Throughout this document, values are a machine-learned model's estimates of what the named functional would produce, not calculations or measurements. Some random noise has been added.

Turning to Si replacing P adjacent to a F interstitial defect in zinc-blende GaP (F-43m), the surrogate DFT-HSE06 pair binding energy (positive = bound) for neutral defects amounts to 1.6 eV.
Applied to Pd replacing Ga paired with In replacing Ga in 3C-gallium(III) phosphide, surrogate DFT-HSE06 gives the pair binding energy (> 0 is attractive) for neutral defects as 0.0 eV.
If you need the binding energy (positive if they attract) (between neutral defects) for a pair made of a Ga-on-Sn substitution and a Si-on-O substitution in α-tin monoxide, surrogate DFT-HSE06 gives 1.21 eV.
The table lists the surrogate DFT-HSE06 Eb (> 0 is attractive) for neutral defects for Fe on Ga's site next to Ge on Ga's site in wurtzite GaN (P63mc) as 0.53 eV.
Question: For the Al$_{i}$–W$_{i}$ pair in CuAu-I ordered GaInAs$_{2}$ (ordered alloy), what is the binding energy of the complex (neutral defects, positive if bound) in surrogate DFT-HSE06? Answer: 1.1 eV.
At the surrogate DFT-HSE06 level, the binding energy (positive if they attract) (between neutral defects) for iron in an interstitial position complexed with vanadium in an interstitial position in cubic BAs (F-43m) is 1.27 eV.
In this work, the binding energy (neutral pair from neutral constituents, isolated defects minus complex) for a defect pair of magnesium on the boron site and the sodium interstitial (Mg$_\text{B}$–Na$_\text{i}$) in zincblende boron arsenide at the surrogate DFT-HSE06 level is 2.70 eV.
